Product: Na3SeBr
ML-estimated band-gap energy: 3.2 eV
Product: CsSn0.2Ge0.8Br3
ML-estimated band-gap energy: 2.6 eV
Product: Ir3Mo3Mn2N3
ML-estimated bulk modulus B: 368 GPa
Product: Co3As2F12
ML-estimated high-frequency permittivity: 2.49
Product: InAlS3
ML-estimated band-gap energy: 2.9 eV
Product: RuBaF6
ML-estimated thermal expansion coefficient α: 19.9 10⁻⁶ K⁻¹
Product: YPrS3 [Pna21, orthorhombic]
ML-estimated high-frequency permittivity: 7.3
Product: Co12O5
ML-estimated elastic stiffness c_11: 225 GPa
Product: W2LaCsO8
ML-estimated band-gap energy: 4.8 eV
Product: CaRbAs
ML-estimated band-gap energy: 1.6 eV
Product: Sb0.2Rh0.8P2.92
ML-estimated energy of formation: -0.62 eV/atom
Product: Mg0.68Ga1.32O3
ML-estimated band-gap energy: 5.5 eV